These calculated values have been blurred a little, so none is exact.

In approximate HSE, the metastable trap depth Ec − Et (0/-) associated with a pair made of a carbon dopant on a boron site and a missing nitrogen atom (C_B–v_N) in cubic boron nitride (remark: C_B–v_N can rearrange into a lower defect) is 1.15 eV.
The approximate HSE dopant energy at the interface relative to that in bulk InP for Sb replacing As or P at the interface of In0.5Al0.5As grown on InP(001) (1.43 x 10^14 cm^-2) is 0.01 eV.
In the approximate r²SCAN (VASP, relaxed, k points: 4) description of the Ga-doped a-Ti0.50(Si,Ge)0.50/Si0.5Ge0.5 contact (sample 10, dopant on Ge site 3 in plane 3, with 2 Ge and 2 Si neighbors), the change in electron Schottky barrier height is about 0.23 eV.
For reference, the approximate PBE0 trap level Et − Ev (0/-) for a pair made of an aluminum dopant on a hafnium site and a silicon dopant on a hafnium site (Al_Hf–Si_Hf) in ordered Hf0.5Zr0.5O2 (Pc, #7, ordered arrangement of the alloy atoms) is 1.50 eV.
Note that the approximate HSE Eb (energy cost of separating the pair) for Cl_S• + v_W′ → (Cl_S–v_W)× for a pair made of a chlorine dopant on a sulfur site and a missing tungsten atom (Cl_S–v_W) in tungstenite (tungsten disulphide) (P6_3/mmc, #194) is 1.88 eV.
Property: valence band offset Ev(BaS3) − Ev(SnO2); system: tetragonal BaS3 (001) on top of tetragonal SnO2 (100); approximate r²SCAN+rVV10 with HSE06 band edges value: about 2.86 eV.
Estimated dopant energy at the interface relative to that in bulk GaSb for aluminum substituted for gallium at the interface of InAs grown on GaSb(001) (1.33 x 10^14 cm^-2) (approximate r²SCAN): about 0.0 eV.
In the approximate PBE0 description of C on O's site next to interstitial F in α-quartz SiO2 (P3221) (remark: C_O–F_i can rearrange into a lower defect), the trap level Et − Ev (0/-) is about 5.9 eV.
[approximate HSE] The trap depth Ec − Et (0/-) for a pair made of a missing aluminum atom and a missing oxygen atom (v_Al–v_O) in theta-aluminum oxide is 5.24 eV.
Note that the approximate r²SCAN (VASP, relaxed) segregation energy relative to the bulk for sample 11 of Si0.5Ge0.5 contacted by amorphous Ti0.50(Si,Ge)0.50 with the Si atom at site 1 of plane 1 (adjacent to 2 Ge and 2 Si) replaced by P is -0.42 eV.
Using approximate r²SCAN, we find that the band offset shift (In0.5Al0.5As − In0.5Ga0.5As) for B replacing Al, Ga or In at the interface of In0.5Al0.5As grown on (001) In0.5Ga0.5As (1.44 x 10^14 cm^-2) is -0.02 eV.
The entry for interstitial gallium (Ga_i) diffusion in boron arsenide (BAs) (F-43m, #216, zinc-blende, charge state +1) (remark: r2SCAN's barrier changed by -0.38 eV from the smaller supercell to the larger, so it may not be converged in the cell's size; In r2SCAN a form with the displaced host atom further from the guest, or the host further rearranged, lies up to 0.8 eV below the lowest compact form; The lowest form's or the saddle's largest moves, in the smaller cell and then in HSE06, add up to over 0.8 Å, so HSE06's value is less sure) records the approximate r²SCAN migration barrier in all three dimensions as 0.68 eV.
The approximate r²SCAN unrelaxed work of separation for crystalline Pt deposited on a-HfO2, with 7 interfacial O atoms per nm² (remark: a learned potential made the glass) is 1.3 J m-2.
For the valence band offset Ev(ZrS2) − Ev(Mo0.25W0.75Se2) of 1L-MoxW1−xSe2 (x = 0.25)/1L-ZrS2 (remark: this method failed a lab check: barrier for holes), approximate r²SCAN+rVV10 with HSE06 band edges yields about -1.46 eV.
The approximate r²SCAN functional places the upper limit of the migration energy for three-dimensional diffusion for the carbon–vacancy pair moving on the nitrogen sublattice in disilicon dinitride oxide (Si2N2O) (Cmc2_1, #36, orthorhombic, charge state 0) at about 8.17 eV.
